Surrogate-model predictions

We ran ML-estimated r2SCAN+rVV10 on tetragonal Ta₃B₂ (110)/PbFCl-type BaHCl (101) (remark: this method failed a lab check: work of separation) and found that its interfacial work of separation is 1.47 J m⁻².